ML estimates for known or invented materials (not calculations).

Task: estimate the ML-r²SCAN with HSE06 band edges result for a film of AgZn on GaAs (001) (remark: this method failed a lab check).
Answer: φ_Bn 0.8 eV

Task: estimate the ML-r²SCAN+rVV10 result for Tl3In2Bi5Cl30 [P1].
Answer: electron effective mass 2.1 m_e

Task: estimate the ML-r2SCAN meta-GGA result for Mn2CoRu [I-4m2].
Answer: shear modulus μ 78 GPa

Task: estimate the ML-HSE06 hybrid DFT result for the KH2PO3 (0 1 1) surface [P2_1/c] (from the bulk band edges).
Answer: VBM depth below vacuum 7.6 eV

Task: estimate the ML-r²SCAN+rVV10 with HSE06 band edges result for P-3m1 Li2CeN2(0001) on I-4 Cu2ZnSnS4(100).
Answer: VBO (film relative to the substrate) 0.5 eV

Task: estimate the ML-r2SCAN meta-GGA result for W3Nb on amorphous ZrO2 (remark: a learned potential made the glass).
Answer: work of separation W_sep without relaxation 3.3 J/m^2

Q: What does ML-r²SCAN+rVV10 give for Rb11GaAg2Te6S2 [P-1]?
A: The Tr(κ_L)/3 of the isotopically pure material at room temperature (BTE, r2SCAN functional) is 0.32 W/mK.

Q: What does ML-r2SCAN meta-GGA give for Lu6Zr2Co9P10 [Immm]?
A: The ω_p is 2.0 eV.